# Approximate values from a learned model (not simulated directly)

ML-r2SCAN+U run on Mn₂SiO₅ in Pnnm finished: hole mass = 3.23 m_e
ML-r2SCAN+rVV10 run on CrHfTiO7 in Pbcm finished: hole mass = 3.5 m_e
ML-r²SCAN run on KMoSbO6 in Ima2 finished: hole mass = 3.21 m_e
ML-r²SCAN run on BaSr₃Th₄O₁₂ in P4/mmm finished: hole mass = 1.62 m_e
ML-r2SCAN+rVV10 run on CaYTa2Tl2CuS9 in P21/c finished: hole mass = 2.01 m_e
ML-r2SCAN+U run on Ni₃SnO₅ in P1̄ finished: hole mass = 3.4 m_e
ML-r2SCAN+rVV10 run on Fr₄Cs₆P₅F₃₅ in Fm3̄m finished: hole mass = 19.8 m_e
ML-r2SCAN+U run on CsTlHfCl₆ in P1̄ finished: hole mass = 5.4 m_e
ML-r²SCAN run on La2PoO2 in I4/mmm finished: hole mass = 0.47 m_e
ML-r2SCAN+rVV10 run on Hg₂As₃P in P2₁ finished: hole mass = 0.41 m_e
ML-r²SCAN run on MgTa₂N₄ in Fd3̄m finished: hole mass = 0.68 m_e
ML-r2SCAN+rVV10 run on NaYCl₄ in P2/c finished: hole mass = 3.4 m_e
ML-r2SCAN+rVV10 run on SnGeTe2 in P21/c finished: hole mass = 0.307 m_e
ML-r2SCAN+rVV10 run on CaIn₂Te₃S in P2₁/c finished: hole mass = 0.72 m_e
ML-r2SCAN+U+rVV10 run on InNpLiBr₆ in P312 finished: hole mass = 1.10 m_e
ML-r²SCAN run on CsAlGeO₄ in Pna2₁ finished: hole mass = 5.8 m_e
ML-r²SCAN run on Fr2KEuF6 in Fm-3m finished: hole mass = 21.2 m_e
ML-r²SCAN run on AlAsSe₃ in C2/m finished: hole mass = 1.04 m_e
ML-r2SCAN+U+rVV10 run on LaCrO₂Cl₂ in Pmm2 finished: hole mass = 2.93 m_e
ML-r2SCAN+rVV10 run on germanium antimonide in C2/m finished: hole mass = 0.289 m_e
ML-r²SCAN run on Na₉Li₂PSeO₁₂ in P2 finished: hole mass = 18.4 m_e
ML-r2SCAN+rVV10 run on Ca3CdBr8 in R-3m finished: hole mass = 1.84 m_e
ML-r²SCAN run on CaSi4O9 in P-6c2 finished: hole mass = 2.88 m_e
ML-r2SCAN+rVV10 run on SrMg₅Bi₄ in P6̄2c finished: hole mass = 0.305 m_e
ML-r2SCAN+rVV10 run on CdSn₂O₂Br₂ in C2/m finished: hole mass = 1.20 m_e
ML-r2SCAN+rVV10 run on Li₂HgAuCl₆ in C2/m finished: hole mass = 4.9 m_e
ML-r2SCAN+U+rVV10 run on KCu₇W₈O₃₂ in C2 finished: hole mass = 7.0 m_e
ML-r²SCAN run on Li2Y12Ga12TeO36 in P2 finished: hole mass = 3.5 m_e
ML-r2SCAN+U run on Ba5Co5O13I in Cmc21 finished: hole mass = 17.0 m_e
ML-r²SCAN run on Lu4Ta12O35S in Cm finished: hole mass = 8.2 m_e
ML-r2SCAN+rVV10 run on C₁₀H₁₈N₂O₆ in P2₁ finished: hole mass = 7.4 m_e
ML-r²SCAN run on Rb₂AuB₂ in P3̄m1 finished: hole mass = 0.86 m_e